Properties predicted by machine learning for materials that may not exist (not calculations):

According to ML-r²SCAN+rVV10, monoclinic Rb2Li2CeS4 in C2/m, monoclinic has an electron effective mass of 31 electron masses.